* SiGe(110)/Zr₅Si₃ interface: ML-r2SCAN with HSE06 band edges (remark: this method failed a lab check) electron barrier 0.55 eV
* gallium boride Ga₂B₃ in Cmcm, #63, (131) surface: ML-RPBE adsorption energy of CO by RPBE -0.70 eV
* BaLaMg₂Ru intermetallic in P4/mmm, #123: ML-r2SCAN formation energy -0.10 eV per atom
* TiCuSn intermetallic in P6₃mc, #186, (10-12) surface: ML-RPBE adsorption energy of OH by RPBE -1.51 eV
* Si(001)/WRh₃ interface, with interfacial Te: ML-r2SCAN interface energy -0.38 J/m²
* barium gallium tin hydride BaGaSnH in P3m1, #156, Ga-site Mg (Mg_Ga): ML-r2SCAN with HSE06 band edges (remark: further charges may be stable) transition level above valence band (0/-1) 0.01 eV
* AlNbO4 in C2/m, N on O's site: ML-HSE06 (remark: further charges may be stable) transition level above valence band (+1/0) 1.16 eV
* ordered HfSe₀.₅S₁.₅ in Pm, #6, S vacancy defect (Vac_S): ML-HSE06 (remark: further charges may be stable) transition level above valence band (0/-1) 1.80 eV